Predictions of a model fitted to DFT for known or invented materials:

ML-r²SCAN+rVV10 run on tetragonal Ti5Si4 (001) grown on rhombohedral Cs2O (0001) (remark: this method failed a lab check) finished: work of separation (WoS) = 0.53 J m⁻²
ML-r²SCAN+rVV10 run on tetragonal Sr3SiO5 (110) grown on monoclinic ScTaO4 (110) (remark: this method failed a lab check) finished: work of separation (WoS) = 1.48 J m⁻²
ML-r²SCAN+rVV10 run on orthorhombic OsAs2 (010) grown on cubic Si (111) (remark: this method failed a lab check) finished: work of separation (WoS) = 2.32 J m⁻²
ML-r²SCAN+rVV10 run on orthorhombic LaYO3 (001) grown on hexagonal Si3N4 (11-20) (remark: this method failed a lab check) finished: work of separation (WoS) = 2.98 J m⁻²